MgCd2Se3 (Cc), antisite Mg on the Cd sublattice, optimal growth conditions for forming the defect by ML-r2SCAN+rVV10 with HSE06 band edges (remark: further charges may be stable) → ΔH_f (E_F = E_VBM + E_g/2) 0.02 eV
Sr3Ta6Si4O26 (P-62m), Mn at the Ta position, optimal growth conditions for forming the defect by ML-r2SCAN with HSE06 band edges (remark: further charges may be stable) → ΔH_f (E_F = E_VBM + E_g/2) 0.73 eV
ordered BeSe0.2S0.8 (P3m1), S-site vacancy, optimal growth conditions for forming the defect by ML-r2SCAN+rVV10 with HSE06 band edges (remark: further charges may be stable) → ΔH_f (E_F = E_VBM + E_g/2) 2.54 eV
ZnScSbTe (R3m), Ir at the Te position, optimal growth conditions for forming the defect by ML-r2SCAN+rVV10 with HSE06 band edges (remark: further charges may be stable) → ΔH_f (E_F = E_VBM + E_g/2) 1.54 eV
ZnAlPSe (R3m), Mg at the Al position, optimal growth conditions for forming the defect by ML-r2SCAN with HSE06 band edges (remark: further charges may be stable) → ΔH_f (E_F = E_VBM + E_g/2) 0.80 eV
NaLaGa2S5 (I-4), C at the S position by an ML model of the study of a defect (r2SCAN+rVV10, against HSE06's band edges, with one trapped carrier's self-interaction removed) (remark: further charges may be stable) → E_f(defect) at E_F = (E_V + E_C)/2 for the most favorable chemical potentials 3.51 eV
SbInS3 (P21/c), antisite In on the Sb sublattice, optimal growth conditions for forming the defect by ML-r2SCAN+rVV10 with HSE06 band edges (remark: further charges may be stable) → ΔH_f (E_F = E_VBM + E_g/2) 0.72 eV
MgCdSe2 (P3m1), W on Se's site, in the growth that favours it most by ML-r2SCAN+rVV10 with HSE06 band edges (remark: further charges may be stable) → ΔH_f (E_F = E_VBM + E_g/2) 4.52 eV
Bi2W2O9 (Pbcn), Sn on Bi's site, in the growth that favours it most by ML-r2SCAN with HSE06 band edges (remark: further charges may be stable) → ΔH_f (E_F = E_VBM + E_g/2) 0.97 eV
AgTm3Te5 (C2/m), Tm-site vacancy, optimal growth conditions for forming the defect by ML-r2SCAN+rVV10 with HSE06 band edges (remark: further charges may be stable) → ΔH_f (E_F = E_VBM + E_g/2) 0.68 eV
ordered SiSe0.5S1.5 (Cm), Nb at the Si position, optimal growth conditions for forming the defect by ML-r2SCAN+rVV10 with HSE06 band edges (remark: further charges may be stable) → ΔH_f (E_F = E_VBM + E_g/2) 1.98 eV
hafnium(IV) silicate (HfSiO4) (I41/a), Ni interstitial defect by an ML model of the study of a defect (r2SCAN, against HSE06's band edges) (remark: further charges may be stable) → E_f(defect) at E_F = (E_V + E_C)/2 for the most favorable chemical potentials 4.40 eV
Na2MgZrS4 (P2/m), N at the S position, optimal growth conditions for forming the defect by ML-r2SCAN+rVV10 with HSE06 band edges (remark: further charges may be stable) → ΔH_f (E_F = E_VBM + E_g/2) 1.59 eV
Bi2Si3O9 (P63/m), P on O's site, in the growth that favours it most by ML-r2SCAN with HSE06 band edges (remark: further charges may be stable) → ΔH_f (E_F = E_VBM + E_g/2) 5.58 eV
BaZn2O3 (Imm2), Ti at the Ba position, optimal growth conditions for forming the defect by ML-r2SCAN with HSE06 band edges (remark: further charges may be stable) → ΔH_f (E_F = E_VBM + E_g/2) 1.53 eV
RbCu2VS4 (Ama2), Mg at the Cu position, optimal growth conditions for forming the defect by ML-r2SCAN with HSE06 band edges (remark: further charges may be stable) → ΔH_f (E_F = E_VBM + E_g/2) 1.07 eV
Lu2Ti4O11 (C2/c), Cl at the O position, optimal growth conditions for forming the defect by ML-r2SCAN with HSE06 band edges (remark: further charges may be stable) → ΔH_f (E_F = E_VBM + E_g/2) 0.50 eV
MgSb4Se7 (P-3m1), Se on Mg's site, in the growth that favours it most by ML-r2SCAN+rVV10 with HSE06 band edges (remark: further charges may be stable) → ΔH_f (E_F = E_VBM + E_g/2) 0.90 eV
magnesium heptaboride (MgB7) (Imma), Al at the Mg position by an ML model of the study of a defect (r2SCAN, against HSE06's band edges) (remark: further charges may be stable) → E_f(defect) at E_F = (E_V + E_C)/2 for the most favorable chemical potentials 0.72 eV
copper indium oxide (CuInO2) (R-3m), Cr at the Cu position, optimal growth conditions for forming the defect by ML-r2SCAN with HSE06 band edges (remark: further charges may be stable) → ΔH_f (E_F = E_VBM + E_g/2) 3.39 eV
GaAlAs2 (P-4m2), Au on Ga's site, in the growth that favours it most by ML-r2SCAN with HSE06 band edges (remark: further charges may be stable) → ΔH_f (E_F = E_VBM + E_g/2) 1.34 eV
MgCd4Te5 (I-4m2), F on Te's site, in the growth that favours it most by ML-r2SCAN+rVV10 with HSE06 band edges (remark: further charges may be stable) → ΔH_f (E_F = E_VBM + E_g/2) 1.79 eV
Ba3ZnSnO6 (R-3c), antisite Sn on the Zn sublattice, optimal growth conditions for forming the defect by ML-r2SCAN with HSE06 band edges (remark: further charges may be stable) → ΔH_f (E_F = E_VBM + E_g/2) -0.20 eV
NaAgSnTe2 (Pnma), interstitial Br by an ML model of the study of a defect (r2SCAN+rVV10, against HSE06's band edges) (remark: further charges may be stable) → E_f(defect) at E_F = (E_V + E_C)/2 for the most favorable chemical potentials 1.61 eV